# Values estimated by a neural network for materials that may not exist (not first-principles results)

When CrBiNbO6 (space group P42nm) is calculated with ML-r2SCAN+U, the valence band DOS mass is 4.0 mₑ. We ran ML-r2SCAN+U on Mg4NiO5 (space group I4/m, #87) and found that its valence band DOS mass is 6.0 mₑ. When Bi2Fe8Mg3O24V3 (space group Cmc2_1, #36) is calculated with ML-r2SCAN+U, the valence band DOS mass is 10.1 mₑ. We ran ML-r2SCAN+rVV10 on Cl6Cs2RuTl (space group P-1, #2) and found that its valence band DOS mass is 6.7 mₑ. When cubic AlKO2 is calculated with ML-DFT (r2SCAN), the valence band DOS mass is 7.2 mₑ. When CaCl5RbZn (space group C2/c, #15) is calculated with ML-r2SCAN+rVV10, the valence band DOS mass is 6.8 mₑ. When Ba3Cl10F8HfSr3 (space group C2, #5) is calculated with ML-DFT (r2SCAN), the valence band DOS mass is 6.9 mₑ. We ran ML-DFT (r2SCAN) on Ge2LuO7Rb3 (space group P6_3/mmc, #194) and found that its valence band DOS mass is 5.5 mₑ.